Machine-learning estimates, not calculations

| Crystal | Symmetry | System | Theory | Remark | Result |
|---|---|---|---|---|---|
| α-Al2O3 | R-3c | nearest-neighbour pair of interstitial H and Fe substituting for Al | estimated HSE06 | shallow levels aren't counted | +2/+1 charge-state transition energy above the VBM 0.7 eV |
| 3C-SiC | F-43m | nearest-neighbour configuration of the Cl_i defect and the Fe interstitial | ML-predicted HSE06 | shallow levels aren't counted | energy of the +1/0 transition above the valence band top 1.7 eV |
| wurtzite AlN | P63mc | nearest-neighbor pair of Nb on the Al site and Mn substituting for Al | ML-predicted HSE06 | - | binding energy (positive if they attract) (Mn_Al(-1) + Nb_Al(+1) → Mn_Al–Nb_Al(0)) 0.99 eV |
| β-Si3N4 | - | Al substituting for Si and one C atom in an interstitial position side by side | ML-estimated HSE06 | shallow levels aren't counted | ε(-2/-3) referenced to the valence band edge 4.51 eV |
| tetragonal SrTiO3 | - | La_Sr-Te_O pair | surrogate HSE06 | - | energy released by the reaction La_Sr(+1) + Te_O(+6) + h⁺ → La_Sr–Te_O(+8) -0.22 eV |
| wurtzite GaN | - | Hf at a site normally held by Ga in the first coordination shell of a single Fe atom replacing Ga | ML-HSE06 | shallow levels aren't counted | thermodynamic +1/0 level above the valence band 2.14 eV |
| monoclinic HfO2 | - | nearest-neighbour configuration of Sn at a site normally held by Hf and an interstitial K atom | estimated HSE06 | shallow levels aren't counted | thermodynamic charge transition level (+1/-1) from the valence band 4.25 eV |
| bulk 2H-MoS2 | - | Ti on Mo's site next to interstitial Fe | ML-predicted HSE06 | - | energy gain upon Ti_Mo(-1) + Fe_i(+2) → Ti_Mo–Fe_i(+1) 1.34 eV |